# Machine-learning estimates for known or invented materials (not calculations)

| Compound | Symmetry | Method | Remark | R2SCAN gap without the coupling [eV] |
|---|---|---|---|---|
| Na3O4Sb | P4_122 | ML-r²SCAN | - | 3.07 |
| C26H37BrO6HfSi | P1 | ML-r²SCAN | - | 3.65 |
| K2MgFeH6 | P-3m1 | ML-r²SCAN | - | 2.01 |
| Li3Mg2PaSe6 | C2/m | ML-r²SCAN | - | 1.82 |
| C2H6N4KO4P | C2/c | ML-r²SCAN | - | 5.59 |
| F2Fr9O32Si12Y3 | P-1 | ML-r²SCAN | - | 4.86 |
| ordered K0.75Rb0.25VO3 | R-3 | ML-r²SCAN | - | 3.30 |
| C10H16Cl5Cu3N4S2 | C2/c | ML-r²SCAN | - | 1.50 |
| Br2H4P10 | P2_1/c | ML-r²SCAN | - | 2.19 |
| Al2GeS4 | P2/m | ML-r²SCAN | - | 1.57 |
| BiLuO2Se | P2_1/m | ML-r²SCAN | - | 2.28 |
| C10H10AuCl5N2 | Ibam | ML-r²SCAN | - | 1.81 |
| H8IrLi5 | Cmmm | ML-r²SCAN | - | 2.76 |
| C38H8F20Mo2N2O8 | P-1 | ML-r²SCAN | - | 1.25 |
| Cs3Tl2NpO6 | C2/m | ML-r²SCAN | - | 1.16 |
| FrGeS3Sc | P2_1/m | ML-r²SCAN | - | 1.25 |
| BiO6Sc3 | Pmc2_1 | ML-r²SCAN | - | 3.08 |
| CsAgTl2Br4 | P2/m | ML-r²SCAN | - | 2.61 |
| RbLiLa2O4 | I4/mmm | ML-r²SCAN | - | 3.38 |
| TlGdTe2 | R-3m | ML-r²SCAN | - | 0.84 |
| C13H11BrO5 | P-1 | ML-r²SCAN | - | 2.67 |
| Cs8Hf9Ga6O33 | C2/m | ML-r²SCAN | - | 2.88 |
| Sb2Te3 | Pnma | ML-r²SCAN | - | 0.55 |
| Na2Se2Sn | P2_1/c | ML-r²SCAN | - | 1.35 |
| ordered LiGaSe1.5S0.5 | C2 | ML-r²SCAN | - | 2.86 |
| Er2SnI2 | R-3m | ML-r²SCAN | 4f levels left out | 0.16 |
| BaInO6SbSr | P2_1/c | ML-r²SCAN | - | 2.19 |
| BrClHg2P | C2/m | ML-r²SCAN | - | 1.70 |
| ordered CdTe0.5Se0.5 | P-4m2 | ML-r²SCAN | - | 0.97 |
| KMgRbS2 | I-4m2 | ML-r²SCAN | - | 3.31 |
| Fr2Cs2BiCl2F7 | Fm-3m | ML-r²SCAN | - | 2.80 |
| CrO5Si | C2/c | ML-r²SCAN | - | 1.61 |